Within ML-r²SCAN, CrNi5Se [P4/mmm] is found to have a R(650 nm) of 65.4 %. Pb2Rh3S2 [Pmmn] was studied in ML-r²SCAN, where its R(650 nm) equals 50.0 %. Within ML-r²SCAN, Au2Ga [P63/mmc] is found to have a R(650 nm) of 72.9 %. Pt2Y4Zn [Pm] was studied in ML-r²SCAN, where its R(650 nm) equals 57.7 %. Ni12SSb3 [P4/mmm] was studied in ML-r²SCAN, where its R(650 nm) equals 65.0 %. Within ML-r²SCAN, AgCa4Cu3Ga8 [P-1] is found to have a R(650 nm) of 62.6 %. CrTa6W5 [R-3m] was studied in ML-r²SCAN, where its R(650 nm) equals 56.2 %. Within ML-r²SCAN, Ga4Pd2Sc3 [C2/m] is found to have a R(650 nm) of 55.8 %.